Estimates, from a fitted model

For each compound: ML-estimated band gap [eV]; ML-estimated bulk modulus K [GPa]
YGa2BrO4 | 4.45, 100
cesium mercury cadmium sulfide (Cs2Hg5.83Cd0.17S7) | 1.63, 37
MgEr2O4 | 5.83, 140
lanthanum indium gallium sulfide (LaIn2.92Ga0.08S6) | 1.36, 65
Tl6Se0.98S0.02I4 | 1.89, 16
GaCuSe1.98S0.02 | 1.67, 68
KH7C5S2N5 | 4.04, 9
Cu1.71Ag0.09S | 1.95, 80
monoclinic Ba2Sb2Se3O2 (P21/c, no. 14) | 1.82, 34
CdTe0.97Se0.03 | 1.46, 41
orthorhombic C3I (Fdd2, no. 43) | 2.38, 19
LiPO(OCl)4 | 3.91, 12
GaTe0.89Se0.11 | 1.57, 33
Sn2Sb2Te4Se | 0.51, 37
Cs2LiSbS3 | 2.79, 16
cadmium yttrium oxide (Cd0.97Y0.03O) | 2.66, 140